Output of a DFT surrogate:

When BaAl4Te5Se2 (space group Cc) is calculated with ML-r2SCAN, the maximum d33 over all directions is 9.5 pC/N.
We ran ML-r2SCAN+rVV10 on K2PbThTe4 (space group P2/m) and found that its density is 5.70 g cm⁻³.
When Ag1 Pt3 Sc1 (space group Fd-3m) is calculated with ML-r2SCAN, the DOS at the Fermi level is 0.586 per eV per atom.
We ran ML-r2SCAN+rVV10 on N3 Rh7 (space group C2/m) and found that its resistivity scaling figure of merit ρλ for the best axis is 8.2 ×10⁻¹⁶ Ω m².
We ran ML-r2SCAN on Pu3NbFe8 (space group R3m) and found that its DOS at the Fermi level is 1.03 per eV per atom.
We ran ML-r2SCAN on O14 P4 Si2 Sr1 (space group P-1) and found that its highest infrared intensity among the vibrational modes is 2861 km/mol.
When bismuth cobaltite (BiCoO3) (space group Pnma) is calculated with ML-r2SCAN+U, the C12 is 115 GPa.
We ran ML-r2SCAN on As3 Nb2 Ti1 (space group Im-3) and found that its root mean square (RMS) electron velocity on the Fermi surface is 3.06 ×10⁵ m/s.
We ran ML-r2SCAN on Fe2 Ir3 W1 (space group P4/mmm) and found that its longitudinal sound velocity is 5.22 km/s.
We ran ML-r2SCAN+rVV10 on ScAsSe3 (space group R3m) and found that its E_form (SOC) is -0.94 eV/atom.
When P4 Ti1 V1 (space group P6/mmm) is calculated with ML-r2SCAN (remark: probably metallic, and in good metals electrons carry most of the heat), the lower limit of lattice thermal conductivity is 1.64 W/mK.
We ran ML-r2SCAN+rVV10 shifted to the HSE06 gap on Bi1 Cl6 K2 Na1 (space group R-3) and found that its η_max of an ideal 0.5 μm thick solar cell (direct transitions only) is 0.0 %.
We ran ML-r2SCAN on Gd(TeO4)Cl (space group C2/m) and found that its E_form (SOC) is -2.02 eV/atom.
When Cr10Si6O (space group P-31m) is calculated with ML-r2SCAN, the spin polarization ratio at the Fermi level is 9 %.
When N13 Ni21 Sr15 Zn2 (space group P-1) is calculated with ML-r2SCAN, the logarithmic derivative of the magnetic moment with respect to volume is 2.01.
We ran ML-r2SCAN on Gd2 Ge3 Mo1 O14 Te1 (space group I-42d) and found that its density is 5.82 g cm⁻³.